ThSiS4 (space group P4/mmm) was studied in ML-r2SCAN meta-GGA, where its incompressibility equals 61 GPa.
Ca5Ga3Ir2Au (space group P3) was studied in ML-r2SCAN meta-GGA, where its incompressibility equals 55 GPa.
Y6AgAl5 (space group Cmmm) was studied in ML-r2SCAN meta-GGA, where its incompressibility equals 67 GPa.
Within ML-r2SCAN meta-GGA, Sr3Ga2P4 (space group Pnnm) is found to have an incompressibility of 51.6 GPa.
Cs2ZnP2Se6 (space group P1) was studied in ML-r²SCAN+rVV10, where its incompressibility equals 15.4 GPa.
Within ML-r²SCAN+rVV10, SrMgS2 (space group Pnma) is found to have an incompressibility of 53 GPa.
Within ML-r2SCAN meta-GGA, SiPt2Zn4 (space group R-3m) is found to have an incompressibility of 135 GPa.
Within ML-r2SCAN meta-GGA, NiZnAl2 (space group Pnma) is found to have an incompressibility of 120 GPa.
Within ML-r²SCAN+U, Co2RhAlO4 (space group R-3m) is found to have an incompressibility of 205 GPa.
Ti31AuAs16S32 (space group Pm) was studied in ML-r²SCAN+rVV10, where its incompressibility equals 65 GPa.
Within ML-r2SCAN meta-GGA, In4Ge2SbAs6Se13 (space group P-62m) is found to have an incompressibility of 23.3 GPa.
La3Rh2 (space group C2/m) was studied in ML-r2SCAN meta-GGA, where its incompressibility equals 49.0 GPa.